# Predictions of a model fitted to DFT (not first-principles results)

[ML-vdW-DF3-opt2] BaY₂SnSe₃O₃ in Ima2, No. 46: energy of formation = -2.37 eV/atom
[ML-r²SCAN+rVV10 with HSE06 band edges] MgHgSn2P4 in I-4, Li on Hg's site, in the growth that favours it most (remark: further charges may be stable): formation energy with Fermi level in mid gap = 0.61 eV